# Predictions of a model fitted to DFT for materials that may not exist (not calculations)

When Be4NbVN6 (P1, triclinic) is calculated with ML-DFT (r2SCAN), the r2SCAN high-frequency relative permittivity is 7.49.